{"compound": "V2Te2O7F2", "space_group": "P-1", "method": "ML-r²SCAN+U and HSE06", "static dielectric constant": 15.2}
{"compound": "ML WSSe (S side down)/Ti2CCl2", "method": "ML-r²SCAN+rVV10 with HSE06 band edges", "remark": "this method failed a lab check", "electron barrier [eV]": 0.72}
{"compound": "orthorhombic Ni2CaAsN", "space_group": "Cmcm, orthorhombic", "method": "ML-DFT (r2SCAN)", "phonon-limited resistivity at 300 K [μΩ cm]": 33.2}
{"compound": "monoclinic Ta3TiY3O11", "space_group": "Cc, monoclinic", "method": "ML-DFT (r2SCAN)", "bulk modulus [GPa]": 175}